{"formula": "potassium sodium neptunium bromide KNa2NpBr6", "sg": "R3", "xc": "ML-r2SCAN+rVV10", "cohesion energy [eV/atom]": 3.52}
{"formula": "calcium ruthenium silicide CaRuSi5", "sg": "P4/mmm", "xc": "ML-r²SCAN", "cohesion energy [eV/atom]": 4.75}
{"formula": "zirconium ruthenium nitride Zr6RuN4", "sg": "Cmcm", "xc": "ML-r²SCAN", "cohesion energy [eV/atom]": 6.99}
{"formula": "magnesium tantalum iron boride Mg2Ta2Fe24B13", "sg": "P2", "xc": "ML-r²SCAN", "cohesion energy [eV/atom]": 5.37}
{"formula": "Ti14Nb2SiGe2C", "sg": "Ima2", "xc": "ML-r²SCAN", "cohesion energy [eV/atom]": 5.34}
{"formula": "LiGaHfBr6", "sg": "P-31c", "xc": "ML-r2SCAN+rVV10", "cohesion energy [eV/atom]": 3.62}
{"formula": "silver nickel fluoride Ag4Ni2F9", "sg": "C2/c", "xc": "ML-r²SCAN", "cohesion energy [eV/atom]": 3.50}
{"formula": "Sr2NiAsPd4Au2", "sg": "I-4m2", "xc": "ML-r²SCAN", "cohesion energy [eV/atom]": 3.93}
{"formula": "Ge9H9N5O", "sg": "P-1", "xc": "ML-r2SCAN+rVV10", "cohesion energy [eV/atom]": 3.81}
{"formula": "LiAuGeSe3", "sg": "P-1", "xc": "ML-r2SCAN+rVV10", "cohesion energy [eV/atom]": 3.42}
{"formula": "ordered Ba1.5Ca1.5MoO5", "sg": "P-421m", "xc": "ML-r2SCAN+rVV10", "cohesion energy [eV/atom]": 5.83}
{"formula": "YZn4Cu6Rh", "sg": "Amm2", "xc": "ML-r²SCAN", "cohesion energy [eV/atom]": 3.44}
{"formula": "SrZn3Ga5Fe5Pt", "sg": "P4/mmm", "xc": "ML-r²SCAN", "cohesion energy [eV/atom]": 3.48}
{"formula": "La8MnFeS12NO", "sg": "P-1", "xc": "ML-r²SCAN", "cohesion energy [eV/atom]": 5.64}
{"formula": "La6SrGa intermetallic", "sg": "I4/mmm", "xc": "ML-r²SCAN", "cohesion energy [eV/atom]": 3.66}
{"formula": "In8W(PF6)7F6", "sg": "P-1", "xc": "ML-r²SCAN", "cohesion energy [eV/atom]": 4.05}
{"formula": "FeTaC2", "sg": "P63/mmc", "xc": "ML-r²SCAN", "cohesion energy [eV/atom]": 7.00}
{"formula": "Ba3PdP4", "sg": "Immm", "xc": "ML-r2SCAN+rVV10", "cohesion energy [eV/atom]": 4.23}
{"formula": "Sr2YAg5", "sg": "Cmcm", "xc": "ML-r²SCAN", "cohesion energy [eV/atom]": 2.98}
{"formula": "barium palladium indium antimonide BaPd2InSb", "sg": "P4/nmm", "xc": "ML-r²SCAN", "cohesion energy [eV/atom]": 3.85}
{"formula": "barium zirconium tantalum oxide BaZrTa2O8", "sg": "P-3m1", "xc": "ML-r²SCAN", "cohesion energy [eV/atom]": 7.07}
{"formula": "VW2Te2S4", "sg": "P3m1", "xc": "ML-r2SCAN+rVV10", "cohesion energy [eV/atom]": 5.01}
{"formula": "Zr3In3BiIr3 intermetallic", "sg": "I-4m2", "xc": "ML-r2SCAN+rVV10", "cohesion energy [eV/atom]": 5.74}
{"formula": "Cu8Ni8PdAu intermetallic", "sg": "P6/mmm", "xc": "ML-r²SCAN", "cohesion energy [eV/atom]": 4.16}